Crystal, Symmetry, System, Functional, Remark, Result
Hf₂B₂O₇, P1̄, -, ML-r2SCAN meta-GGA, -, density ρ 7.69 g/cm^3
Te3W2O15, P1, -, ML-r2SCAN+rVV10 and r2SCAN, -, maximum longitudinal piezoelectric coefficient e33* 0.58 C/m²
Sc₅ZrZn₄, P4/mmm, -, ML-r2SCAN meta-GGA, -, Poisson's coefficient ν 0.250
CaV₄O₉, P6̄2c, at a temperature of 300 K, ML-r2SCAN+U, -, median free path ℓ of the phonons that carry heat 22.1 nm
SnS2, P63mc, "Cl on S's site, in the growth that favours it most", ML-r2SCAN+rVV10 with HSE06 band edges, further charges may be stable, charge-state +1 formation energy (EF at the VB maximum) -1.13 eV
Sr₄RuTh₃O₁₂, P1̄, -, ML-r2SCAN meta-GGA, -, refractive index 2.17
Ge₃Ir₂Se₃, P6₃/m, -, ML-r2SCAN meta-GGA, -, ΔE to next CB 0.04 eV
Ba2ZrPdO6, Fm-3m, -, ML-r2SCAN with spin–orbit coupling, -, r2SCAN band gap with spin-orbit coupling 1.48 eV